Estimates from a network trained on simulations for possibly hypothetical materials

ML-r2SCAN+U predicts that In14S20Te (space group P-3) has a bulk modulus of 60 GPa. ML-GGA-PBEsol gives Ba₄Li₂Sc₆Ga₁₁Ir₂ (space group I4/mmm, No. 139) a bulk modulus of 49 GPa. ML-r2SCAN meta-GGA predicts that the Ru-La-In compound Ru₂LaIn (space group Pmma, No. 51) has a bulk modulus of 97 GPa. ML-r2SCAN meta-GGA gives Sr2MgPt4As3 (space group P-4m2) a bulk modulus of 107 GPa.